At the ML model of a learned potential level, amorphous GeAs (atomic ratio Ge:As = 17:83) shows a mass density of 4.63 g/cc.
At the ML model of a learned potential level, amorphous GeSiS (atomic ratio Ge:Si:S = 42:10:48) shows a mass density of 3.16 g/cc.
According to an ML model of a learned potential, amorphous Mg–Si–Ta–O (18.7 at.% Mg, 16.8 at.% Si, 3.5 at.% Ta and 61 at.% O) has a mass density of 3.30 g/cc.
According to an ML model of a learned potential, amorphous Ge30Ga7Pb63 has a mass density of 5.42 g/cc.
According to an ML model of a learned potential, amorphous Ge23Sb13Si11Te49Se4 has a mass density of 5.10 g/cc.
According to an ML model of a learned potential, amorphous Ti–La–Si–O (24.5 at.% Ti, 7.3 at.% La, 2.8 at.% Si and 65.5 at.% O) has a mass density of 4.74 g/cc.
At the ML model of a learned potential level, amorphous Ta–Si–Al–Ti–O (14.1 at.% Ta, 9.9 at.% Si, 6.1 at.% Al, 1.9 at.% Ti and 68 at.% O) shows a mass density of 4.51 g/cc.
According to an ML model of a learned potential, amorphous Si–Al–Y–O (18.5 at.% Si, 13.8 at.% Al, 4 at.% Y and 63.7 at.% O) has a mass density of 2.74 g/cc.
At the ML model of a learned potential level, amorphous Ge3Te5Se2 shows a mass density of 4.96 g/cc.
At the ML model of a learned potential level, amorphous Si–Ti–O–N (25.7 at.% Si, 11 at.% Ti, 43 at.% O and 20.3 at.% N) shows a mass density of 2.95 g/cc.
According to an ML model of a learned potential, amorphous SbTeSe (atomic ratio Sb:Te:Se = 33:41:26) has a mass density of 5.70 g/cc.
At the ML model of a learned potential level, amorphous AsSbTe (atomic ratio As:Sb:Te = 22:27:51) shows a mass density of 5.82 g/cc.
At the ML model of a learned potential level, amorphous Al–Si–Y–O–N (21.5 at.% Al, 11.9 at.% Si, 5 at.% Y, 57.9 at.% O and 3.7 at.% N) shows a mass density of 3.07 g/cc.
According to an ML model of a learned potential, amorphous GeSiTeSe (atomic ratio Ge:Si:Te:Se = 6:18:47:29) has a mass density of 4.31 g/cc.
At the ML model of a learned potential level, amorphous Mg–Si–Y–O (21.5 at.% Mg, 10.5 at.% Si, 10.1 at.% Y and 57.8 at.% O) shows a mass density of 3.56 g/cc.
According to an ML model of a learned potential, amorphous GeTeS (atomic ratio Ge:Te:S = 23:47:30) has a mass density of 4.35 g/cc.
At the ML model of a learned potential level, amorphous Sb75Ti14Sc11 oxide shows a mass density of 4.35 g/cc.
According to an ML model of a learned potential, amorphous Te–Al–O–N (33 at.% Te, 2.9 at.% Al, 52 at.% O and 12.2 at.% N) has a mass density of 4.64 g/cc.
According to an ML model of a learned potential, amorphous SiSO (atomic ratio Si:S:O = 13:76:11) has a mass density of 1.92 g/cc.
According to an ML model of a learned potential, amorphous GaGeAsSe (atomic ratio Ga:Ge:As:Se = 10:11:22:57) has a mass density of 4.35 g/cc.
According to an ML model of a learned potential, amorphous Si₈Sb₁₁Te₈₁ (at.%) has a mass density of 5.57 g/cc.
According to an ML model of a learned potential, amorphous Si18Ga15Te67 has a mass density of 4.68 g/cc.
According to an ML model of a learned potential, amorphous Si–Ta–O–N (23.3 at.% Si, 11.5 at.% Ta, 45 at.% O and 20.2 at.% N) has a mass density of 4.35 g/cc.
At the ML model of a learned potential level, amorphous GeSiSe (atomic ratio Ge:Si:Se = 34:22:44) shows a mass density of 3.98 g/cc.
At the ML model of a learned potential level, amorphous Al–Si–Mg–Ta–O (15.8 at.% Al, 11.6 at.% Si, 8.9 at.% Mg, 2.3 at.% Ta and 61.5 at.% O) shows a mass density of 3.08 g/cc.
At the ML model of a learned potential level, amorphous Si–Mg–O (27.5 at.% Si, 8.7 at.% Mg and 63.8 at.% O) shows a mass density of 2.33 g/cc.
At the ML model of a learned potential level, amorphous GaSe9 shows a mass density of 4.19 g/cc.
At the ML model of a learned potential level, amorphous SbS (atomic ratio Sb:S = 9:91) shows a mass density of 2.42 g/cc.
At the ML model of a learned potential level, amorphous Ta57Al43 oxide shows a mass density of 5.60 g/cc.
According to an ML model of a learned potential, amorphous GeSbSeS (atomic ratio Ge:Sb:Se:S = 32:7:30:31) has a mass density of 3.81 g/cc.
According to an ML model of a learned potential, amorphous Si–Ta–O–N (31.6 at.% Si, 3.5 at.% Ta, 50.6 at.% O and 14.3 at.% N) has a mass density of 3.01 g/cc.
At the ML model of a learned potential level, amorphous La78Si22 oxynitride with 37% N shows a mass density of 5.62 g/cc.